Learned estimates of DFT results for known or invented materials:

We ran ML-r2SCAN shifted to the HSE06 gap on CsInC2O6 (space group No. 148) and found that its direct absorption at 589 nm is 0.0 per μm.